Crystal & Symmetry & System & Functional & Remark & Result \\
\hline
interface of AlP₀.₁₂₅Sb₀.₈₇₅ with AlAs₀.₀₆₂₅Sb₀.₉₃₇₅ grown on GaSb(001) & - & - & ML-HSE06 with spin–orbit coupling & this method failed a lab check & CBM of AlAs₀.₀₆₂₅Sb₀.₉₃₇₅ relative to AlP₀.₁₂₅Sb₀.₈₇₅ 0.12 eV \\
SrHfSe₃(011) surface & Pnma & from the bulk band edges & ML-HSE06 & - & valence band maximum below the vacuum level 5.59 eV \\
Nb₃₁VGe₁₅B & P1 & - & ML-r2SCAN & - & bulk modulus 191 GPa \\
Po₂Pd₂Sb & C2/c & - & ML-r²SCAN+rVV10 & - & estimated band gap Eg 0.00 eV \\